Surrogate-model predictions

estimated r2SCAN+rVV10 predicts that ferroelectric orthorhombic ZrO2(100) with a Rb2SnCl6(100) overlayer has a work of separation of 0.33 J/m².
estimated r2SCAN+rVV10 predicts that V2AlC(0001) with a Nb2Se(001) overlayer has a work of separation of 2.84 J/m².
estimated r2SCAN+rVV10 predicts that Ge(100) with a Cu6Sn5(110) overlayer (remark: this method failed a lab check: work of separation) has a work of separation of 1.52 J/m².
estimated r2SCAN+rVV10 predicts that Co2FeAl(100) with a Ni3Se2(01-12) overlayer has a work of separation of 2.58 J/m².